ML-r2SCAN meta-GGA gives Ga₂In₃Li₅Si₅ (02-21) [P3, no. 143] a work function Φ of 3.80 eV.

ML-HSE06 hybrid DFT gives the N_O defect in magnesium aluminium oxide [Pnma, no. 62] (remark: further charges may be stable) a (0/1-) level relative to the valence band maximum of 1.85 eV.

an ML model of the study of adsorption in HSE06 (starting from r2SCAN's structures) predicts that C₃Mn₆Mo₂Si₂ (001) [Pmmn, no. 59] has an E_ads(O) from HSE06 of -0.56 eV.

ML-r2SCAN meta-GGA predicts that CaPt₄V₆ [C2/c, no. 15] has a predicted E_g of 0.00 eV.